Surrogate-model predictions

diamond-cubic Ge, nearest-neighbour configuration of Na at an interstitial site and one Si atom in place of a host Ge atom
functional: estimated HSE06
complex binding energy for total charge +1: -0.01 eV

silicon, one Co atom in an interstitial position and the Fe interstitial side by side
functional: estimated HSE06
binding energy for Co_i(+1) + Fe_i(+1) → Co_i–Fe_i(+2): -0.18 eV

wurtzite GaN, W-on-Ga substitution in the first coordination shell of the N_i defect
functional: ML-HSE06
binding energy of the +3 complex: -0.06 eV

α-quartz SiO2, carbon on the oxygen site next to a nitrogen atom at an interstitial site
functional: ML-estimated HSE06
complex binding energy with E_F at the conduction band's bottom: -0.86 eV

rock-salt MgO, complex of Ag substituting for Mg and P on the O site
functional: ML-predicted HSE06
binding energy at E_F = the conduction band's bottom: 0.07 eV

beta-Ga2O3 [C2/m], Y atom occupying a Ga site beside Ti replacing a Ga atom
functional: ML-estimated HSE06
binding energy in the neutral charge state: 0.04 eV

theta-Al2O3 [C2/m], As_Al substitution paired with a vacant Al site
functional: estimated HSE06
binding energy with pair and constituents neutral: 5.61 eV

h-BN, K_i-Ni_i pair
functional: ML-predicted HSE06
energy gain upon K_i(+1) + Ni_i(+1) → K_i–Ni_i(+2): -0.83 eV

HfZrO4 [Pc], Ta-on-Hf substitution next to Be occupying one Hf site, an ordered alloy
functional: estimated HSE06
defect-pair binding energy for Be_Hf(-2) + Ta_Hf(-1) → Be_Hf–Ta_Hf(-3): -0.05 eV

wurtzite AlN [P63mc], Y replacing an Al atom beside Sn substituting for Al
functional: ML-HSE06
binding energy of the neutral pair: 0.18 eV

cubic GaSb, nearest-neighbour pair of the B_Ga substitutional defect and the I_Sb substitutional defect
functional: surrogate HSE06
binding energy at E_F = mid-gap: -0.06 eV

rhombohedral LaAlO3, first-neighbour pair formed by the F_O substitutional defect and a single Br atom replacing O
functional: estimated HSE06
binding energy of the +4 complex: -0.26 eV

crystalline InGaZnO4, with Ga and Zn ordered in rows, Ge_Ga-V_Ga pair
functional: surrogate HSE06
binding energy of the complex formed via Ge_Ga(+1) + v_Ga(0) + h⁺ → Ge_Ga–v_Ga(+2): 0.38 eV

4H-SiC, Be in place of one Si atom paired with a Mn interstitial
functional: ML-predicted HSE06
binding energy for E_F pinned at the conduction band's bottom: 1.3 eV

zinc-blende InP, Ga on P's site next to P on In's site
functional: ML-predicted HSE06
binding energy with pair and constituents neutral: 2.5 eV

CaF2 [Fm-3m], first-neighbour pair formed by substitutional P on the F site and interstitial Ca
functional: ML-HSE06
binding energy (positive if they attract) (P_F(+4) + Ca_i(+2) → P_F–Ca_i(+6)): -1.76 eV

hexagonal La2O3, 1NN complex of a single Fe atom replacing La with Be on the La sublattice
functional: surrogate HSE06
association energy for Be_La(0) + Fe_La(0) → Be_La–Fe_La(0): 0.51 eV

monoclinic ZrO2, Se_O-V_O complex
functional: estimated HSE06
binding energy (positive if they attract) (Se_O(+2) + v_O(+2) → Se_O–v_O(+4)): 0.3 eV

zinc-blende GaAs [F-43m], Hf_Ga-S_As complex
functional: ML-estimated HSE06
binding energy in the neutral charge state: 0.3 eV

diamond, Zn_C substitutional defect with N on the C sublattice as its nearest neighbour
functional: ML-HSE06
binding energy (positive if they attract) (N_C(+1) + Zn_C(-1) → N_C–Zn_C(0)): 3.6 eV

α-quartz GeO2, Y occupying one Ge site paired with one W atom in place of a host Ge atom at nearest-neighbour distance
functional: estimated HSE06
stabilization energy of the pair in W_Ge(0) + Y_Ge(-1) → W_Ge–Y_Ge(-1): 0.44 eV

2H-MoS2 [P63/mmc], nearest-neighbour pair of the Ca-on-Mo substitution and Ca substituting for Mo
functional: ML-HSE06
E_B (neutral): 1.74 eV

cubic GaP, nearest-neighbor pair of Se on the P site and F at a P site
functional: ML-HSE06
neutral binding energy: 1.06 eV

cubic Sc2O3 [Ia-3], nearest-neighbor pair of Sn in place of one Sc atom and As substituting for Sc
functional: ML-estimated HSE06
binding energy at E_F = the conduction band's bottom: -0.02 eV

zinc-blende BAs, Ti occupying one B site adjacent to the Zr_B substitutional defect
functional: estimated HSE06
binding energy in the neutral charge state: 0.2 eV

zircon, ZrSiO4, Be interstitial next to the Y-on-Si substitution
functional: surrogate HSE06
binding energy of the neutral pair: 4.14 eV

monoclinic HfO2, F_i defect with the Ni_i defect as its nearest neighbour
functional: ML-HSE06
binding energy evaluated at the conduction band's bottom: 0.11 eV

orthorhombic Si2N2O, hydrogen interstitial beside zirconium in place of one silicon atom
functional: surrogate HSE06
binding energy (positive if they attract) (Zr_Si(-2) + H_i(-1) → Zr_Si–H_i(-3)): -0.42 eV

sphalerite ZnSe, C_i defect and Ge occupying one Zn site on neighbouring sites
functional: surrogate HSE06
E_B (neutral): 1.05 eV

cuprite Cu2O, one Y atom in place of a host Cu atom with an interstitial N atom as its nearest neighbour
functional: ML-HSE06
binding energy (positive if they attract) (Y_Cu(+2) + N_i(-1) → Y_Cu–N_i(+1)): 1.88 eV

bixbyite In2O3 [Ia-3], Ca on the In sublattice adjacent to Ca on the In sublattice
functional: ML-estimated HSE06
binding energy of the neutral pair: 0.9 eV

wurtzite ZnO, F_O-Cl_i pair
functional: ML-predicted HSE06
pair binding energy for a Fermi level at mid-gap: -0.47 eV